Every entry in this file is a machine-learned estimate of what the listed functional would return, not a calculated or measured result. Some random noise has been added.

The ML-r2SCAN solute segregation energy (energy with the dopant at its preferred interface site less that with it in the semiconductor) for the PtSn2/Si(001) interface with a single Te atom replacing Si (remark: an idealized interface) is about -2.1 eV.
For the nearest-neighbour configuration of an interstitial Hf atom and the Ta_i defect in zinc-blende ZnSe (remark: all defects neutral), the ML-HSE06 binding energy is 2.04 eV.
Within the ML-HSE06 approximation, the defect-defect binding energy for one Sr atom in place of a host Ge atom next to the Na_Ge substitutional defect in germanium (remark: all defects neutral) takes the value 3.1 eV.
Question: For RuAl(110) deposited over an amount of H equivalent to 0.75 ML on α-MoB-type WB(112) (remark: not checked against measurements), what is the interfacial work of separation in ML-r2SCAN? Answer: 2.03 J/m².
For a substitutional Se atom at the Er5Si3 (Mn5Si3 type)/Si(111) interface (remark: an idealized interface), the ML-r2SCAN segregation energy (negative when the best interface site is more stable than a site inside the semiconductor) is about -4.1 eV.
Turning to the K(110)/TiC(110) (rock salt structure) junction incorporating 5.0 atoms/nm² of H (remark: this method has passed no lab check, and failed one on pairs that react), the ML-r2SCAN+rVV10 work of adhesion (energy per area to part the interface into relaxed surfaces, leaving the impurity where the energy is lower) amounts to 1.0 J/m².
For the defect-pair binding energy (all species neutral, positive for attraction) of a defect pair in SiGe with an extra Zn atom between lattice sites next to an interstitial vanadium atom, ML-HSE06 yields 1.22 eV.
